Machine-learning estimates, not calculations

Task: estimate the ML-predicted HSE result for As_Ge–Ba_Si in zinc-blende SiGe (space group F-43m) (alloy in an ordered configuration) (remark: shallow levels aren't counted).
Answer: charge-state transition level (+1/0) referenced to the VBM 0.38 eV

Q: What does estimated HSE give for a defect pair of copper at an interstitial site and vanadium at an interstitial site in α-gallium nitride?
A: The binding energy of the complex (positive if bound) for Cu_i^• + vanadium_i^•• ⇌ (Cu_i-vanadium_i)^••• is -0.37 eV.

Q: What does ML-HSE give for P_Ge–Sn_Ge in rutile germanium dioxide (space group P42/mnm)?
A: The binding energy of the complex (positive if bound) for P_Ge′ + Sn_Ge^× ⇌ (P_Ge-Sn_Ge)′ is 0.16 eV.

Task: estimate the estimated HSE result for vacancy-mediated chlorine diffusion on the nitrogen sublattice in orthorhombic disilicon dinitride oxide (space group Cmc21) (+1 charge state).
Answer: migration barrier 4.98 eV